# Output of a DFT surrogate for known or invented materials (not calculations)

ML-r2SCAN+U run on trigonal K₃BiCl₆ in P-31c, no. 163, at T = 300 K finished: Wigner coherence term as a percentage of total κL = 39.5
ML-r²SCAN run on monoclinic Cs₃AlTe₃ in P2₁/c, no. 14, at T = 300 K finished: Wigner coherence term as a percentage of total κL = 39.4
ML-r2SCAN+rVV10 run on La5Bi3P2Se15 in I-4, at 300 K finished: Wigner coherence term as a percentage of total κL = 35.2
ML-r²SCAN run on γ-tantalum oxynitride, at T = 300 K finished: Wigner coherence term as a percentage of total κL = 4.5
ML-r²SCAN run on RbLi2Pt3I3O18 in P21/m, at 300 K finished: Wigner coherence term as a percentage of total κL = 11.7
ML-r²SCAN run on monoclinic Sr₂VN₃ in C2/c, no. 15, at T = 300 K finished: Wigner coherence term as a percentage of total κL = 21.1
ML-r²SCAN run on trigonal NaPtIO₆ in P312, no. 149, at T = 300 K finished: Wigner coherence term as a percentage of total κL = 1.0
ML-r²SCAN run on Sr2PrRuO6 in P21/c, at 300 K finished: Wigner coherence term as a percentage of total κL = 17.5
ML-r2SCAN+rVV10 run on orthorhombic KNaO in Pnma, no. 62, at T = 300 K finished: Wigner coherence term as a percentage of total κL = 15.2
ML-r2SCAN+rVV10 run on tetragonal AgCuCdGeTe₄ in I-4, no. 82, at T = 300 K finished: Wigner coherence term as a percentage of total κL = 4.2
ML-r2SCAN+U run on tetragonal PbLaSbO₆ in P4₂nm, no. 102, at T = 300 K finished: Wigner coherence term as a percentage of total κL = 6.2
ML-r2SCAN+rVV10 run on orthorhombic NaSnPS₅ in Pbam, no. 55, at T = 300 K finished: Wigner coherence term as a percentage of total κL = 33.7
ML-r2SCAN+rVV10 run on CdInSbS in R3m, at 300 K finished: Wigner coherence term as a percentage of total κL = 0.8
ML-r²SCAN run on cubic Rb₂CsAlF₆ in Fm-3m, no. 225, at T = 300 K finished: Wigner coherence term as a percentage of total κL = 25.8
ML-r²SCAN run on triclinic Na₄Tl₄TeS₇ in P1, no. 1, at T = 300 K finished: Wigner coherence term as a percentage of total κL = 32.8
ML-r2SCAN+rVV10 run on monoclinic Rb₂LiPaTe₄ in P2/m, no. 10, at T = 300 K finished: Wigner coherence term as a percentage of total κL = 10.2